CaNi2Os2Re3 (01-11) surface (space group R-3m)
functional: ML-r²SCAN
specific surface energy: 2.28 J/m^2

Ag9Ba16Bi2Pt (112) surface (space group I4/mcm)
functional: ML-r²SCAN
specific surface energy: 0.43 J/m^2

KV2O6 (space group P-1), (01-2) surface
functional: ML-r²SCAN
specific surface energy: 0.30 J/m^2

Cd3SiP2S2 (space group P-4m2), (111) surface
functional: ML-r²SCAN
specific surface energy: 0.64 J/m^2

AuIn2Ru4Sc (102) surface (space group I4/mmm)
functional: ML-r2SCAN+rVV10
specific surface energy: 1.96 J/m^2

LiMo6O8 (11-20) surface (space group R-3)
functional: ML-r²SCAN
specific surface energy: 1.02 J/m^2

AuSn2Te (100) surface (space group Cmcm)
functional: ML-r²SCAN
specific surface energy: 0.32 J/m^2

Mn6Po4Sn (100) surface (space group I4/mmm)
functional: ML-r2SCAN+rVV10
specific surface energy: 0.44 J/m^2

Hf3NZr (20-1) surface (space group Cm)
functional: ML-r²SCAN
specific surface energy: 2.01 J/m^2

Cu6BeRh (space group Fm-3m), (100) surface
functional: ML-r²SCAN
specific surface energy: 1.81 J/m^2

IrRa3Se5 (101) surface (space group Immm)
functional: ML-r²SCAN
specific surface energy: 0.39 J/m^2

Ce2P6Sr3Th (40-1) surface (space group C2/m)
functional: ML-r2SCAN+rVV10
specific surface energy: 0.95 J/m^2

AgAuBa4O6 (100) surface (space group Cmcm)
functional: ML-r²SCAN
specific surface energy: 0.64 J/m^2

Al2HfMgO6 (01-12) surface (space group R-3)
functional: ML-r²SCAN
specific surface energy: 1.50 J/m^2

AgRb2Se4V (013) surface (space group Fddd)
functional: ML-r2SCAN+rVV10
specific surface energy: 0.26 J/m^2

BH5Ni (100) surface (space group P-1)
functional: ML-r2SCAN+U+rVV10
specific surface energy: 0.15 J/m^2